formula & symmetry & method & result \\
\hline
ordered Mg$_{0.75}$Zn$_{0.25}$Te & P-4m2, #115 & ML-r2SCAN+rVV10 & static dielectric constant 8.0 \\
Cu(111)/SnS$_{2}$ monolayer junction & - & ML-r2SCAN+rVV10 & unrelaxed work of separation 1.96 J/m² \\
Cs$_{2}$SnAs$_{2}$ (021) surface & Ibam, #72 & ML-DFT-r2SCAN & ionization potential 2.57 eV \\
Ag(111)/LaPO$_{4}$(010) & - & ML-r2SCAN+rVV10 with HSE06 band edges & electron barrier 3.60 eV \\